ML-r2SCAN+rVV10 gives ZnGa4S7 (space group Pmn21) a Debye temperature from the first moment of the phonon density of states of 436 K.

ML-r2SCAN+U gives Mn2Nd2O7 (space group #227) a Debye temperature from the first moment of the phonon density of states of 682 K.

ML-r2SCAN+rVV10 gives K4Cu2Te2S (space group Pbcn) a Debye temperature from the first moment of the phonon density of states of 229 K.

ML-r2SCAN meta-GGA predicts that In2Ir4EuGe4 (space group #121) has a Debye temperature from the first moment of the phonon density of states of 284 K.

ML-r2SCAN meta-GGA predicts that LaSeO3Br (space group #62) has a Debye temperature from the first moment of the phonon density of states of 537 K.

ML-r2SCAN+rVV10 gives W12Hg2Sn9Zn6S41 (space group #15) a Debye temperature from the first moment of the phonon density of states of 424 K.

ML-r2SCAN+rVV10 predicts that Ba4LaYSb2O2 (space group C2/m) has a Debye temperature from the first moment of the phonon density of states of 245 K.

ML-r2SCAN meta-GGA gives FeAlB2O6 (space group #148) a Debye temperature from the first moment of the phonon density of states of 1117 K.

ML-r2SCAN+rVV10 gives ScCuSe2 (space group #12) a Debye temperature from the first moment of the phonon density of states of 298 K.

ML-r2SCAN meta-GGA gives Mg3Y (space group #225) a Debye temperature from the first moment of the phonon density of states of 331 K.

ML-r2SCAN meta-GGA predicts that In5Y (space group #191) has a Debye temperature from the first moment of the phonon density of states of 170 K.

ML-r2SCAN meta-GGA predicts that SnZnDy (space group #139) has a Debye temperature from the first moment of the phonon density of states of 220 K.

ML-r2SCAN meta-GGA predicts that Zr15Si8As4 (space group #1) has a Debye temperature from the first moment of the phonon density of states of 401 K.

ML-r2SCAN meta-GGA predicts that NaLu2ScO8 (space group C2/c) has a Debye temperature from the first moment of the phonon density of states of 673 K.

ML-r2SCAN meta-GGA gives Ca16Be3Zn9Sn4P24 (space group Pc) a Debye temperature from the first moment of the phonon density of states of 407 K.

ML-r2SCAN+rVV10 gives SnCo2Zr2Te (space group #160) a Debye temperature from the first moment of the phonon density of states of 353 K.

ML-r2SCAN+U predicts that Nb2CuO6 (space group #71) has a Debye temperature from the first moment of the phonon density of states of 708 K.

ML-r2SCAN meta-GGA gives La3Cu2Si15Ir2Ru3 (space group #160) a Debye temperature from the first moment of the phonon density of states of 458 K.

ML-r2SCAN meta-GGA predicts that Al2SrO4 (space group #70) has a Debye temperature from the first moment of the phonon density of states of 818 K.

ML-r2SCAN meta-GGA predicts that C12H14N2O6S (space group C2/c) has a Debye temperature from the first moment of the phonon density of states of 2141 K.

ML-r2SCAN meta-GGA predicts that CaYCuTeMg2 (space group #63) has a Debye temperature from the first moment of the phonon density of states of 281 K.

ML-r2SCAN meta-GGA predicts that orthorhombic GaAgS2 has a Debye temperature from the first moment of the phonon density of states of 371 K.

ML-r2SCAN+rVV10 gives HgAg2SiTe4 (space group #121) a Debye temperature from the first moment of the phonon density of states of 230 K.

ML-r2SCAN+U predicts that ZnSbO3 (space group #2) has a Debye temperature from the first moment of the phonon density of states of 642 K.

ML-r2SCAN meta-GGA gives MnNi3Ga4 (space group P4/mmm) a Debye temperature from the first moment of the phonon density of states of 323 K.

ML-r2SCAN+rVV10 gives GaSrCaGeN (space group #11) a Debye temperature from the first moment of the phonon density of states of 393 K.

ML-r2SCAN+rVV10 gives NaCl (space group #225) a Debye temperature from the first moment of the phonon density of states of 289 K.

ML-r2SCAN meta-GGA gives Y2Cr3O12 (space group C2/c) a Debye temperature from the first moment of the phonon density of states of 784 K.

ML-r2SCAN+U gives ZrNi2O5 (space group #55) a Debye temperature from the first moment of the phonon density of states of 739 K.

ML-r2SCAN+U predicts that CrLi5Cl8 (space group #65) has a Debye temperature from the first moment of the phonon density of states of 386 K.

ML-r2SCAN+rVV10 predicts that Bi3SbS6 (space group C2) has a Debye temperature from the first moment of the phonon density of states of 291 K.

ML-r2SCAN meta-GGA gives HfGdO2N (space group #62) a Debye temperature from the first moment of the phonon density of states of 612 K.